| Crystal | Symmetry | Theory | Effective mass (holes) [mₑ] |
|---|---|---|---|
| K3LaSe3 | C2/m | ML-r2SCAN+rVV10 | 4 |